Rough figures, taken from calculations and perturbed at random.

Approximate r2SCAN upper limit of the migration energy for three-dimensional diffusion for diffusion of Ta-site Ga via Ta vacancies in WC-type tantalum mononitride: about 3.97 eV.
Approximate r²SCAN+rVV10 with HSE06 band edges puts the conduction-band offset (CdI2 minus BiBrTe) for a bilayer with CdI2 on top of BiBrTe at 0.8 eV.
Based on approximate HSE06, the interfacial interstitial energy relative to the main interface site for H_i at the In0.25Ga0.75As/GaAs(001) heterointerface (1.56×10¹⁴ atoms/cm²) is estimated at 0.03 eV.
With the approximate dielectric-dependent hybrid+SOC functional, the valence-band offset (β-Al1.5In0.5O3 minus β-Al0.75Ga1.25O3) for β-Al1.5In0.5O3/β-Al0.75Ga1.25O3 on β-Ga2O3(010) (remark: this method failed a lab check: barrier for holes) works out to 0.11 eV.
The approximate r²SCAN+rVV10 with HSE06 band edges functional places the valence-band offset (GeO2 minus Rh2S3) for a P42/mnm GeO2(110)/Pbcn Rh2S3(100) junction at -2.2 eV.
For Al on Si's site next to a vacancy of O in ZrSiO4 (I41/amd), the transition level ε(0/+1) measured from the VBM expected from approximate HSE06 is about 4.14 eV.
The approximate HSE06+SOC valence-band offset (Al0.5Ga0.5P minus GaP) for Al0.5Ga0.5P/GaP on GaP(001) is about -0.4 eV.
Property: binding energy for Sr_Hf^0 + Ti_Hf^0 ⇌ (Sr_Hf–Ti_Hf)^0 (positive means attraction); system: the complex formed by a Sr atom occupying a Hf lattice site and a Ti atom occupying a Hf lattice site in ordered Hf0.5Zr0.5O2 (Pc, ordered mixed crystal) (remark: the host may rearrange around Sr_Hf–Ti_Hf(0)); approximate r2SCAN value: about 0.73 eV.
In the approximate r2SCAN description of Ga diffusing interstitially in ordered zinc blende Si0.5Ge0.5 (1+ charge state), the ΔE_m for 3D migration is 1.6 eV.
Here the binding energy for Si_Sb^-1 + V_Sb^+1 ⇌ (Si_Sb–V_Sb)^0 (positive means attraction) for the complex formed by a Si atom occupying a Sb lattice site and a Sb-site vacancy in cubic gallium antimonide (remark: Si_Sb–v_Sb can rearrange into a lower defect; v_Sb can rearrange into a lower defect) is given by approximate r2SCAN as 0.42 eV.
The short answer is that the approximate HSE06 metastable transition level ε(−2/−1) measured from the VBM for N on O's site next to Zn on Sn's site in rutile SnO2 (P42/mnm) is 1.41 eV.
System: ML HfS2 in contact with TiN(100) (remark: this method failed a lab check: a barrier's change between two contacts, against spectra); functional: approximate r²SCAN+rVV10 with HSE06 band edges; Schottky barrier Φ_p: 1.94 eV.
Property: ΔE_m for 3D migration; system: diffusion of B-site Zn via B vacancies in zinc blende boron arsenide (4- charge state) (remark: The guest and the vacancy have formal charges of one sign, so they may repel, and be kept together only by the definition; In r2SCAN a form with the empty site further from the guest, or the host further rearranged, lies up to 0.2 eV below the lowest compact form; The r2SCAN search in 216 sites also met a path whose top is at only about 3.1 eV); approximate HSE06 value: about 3.93 eV.
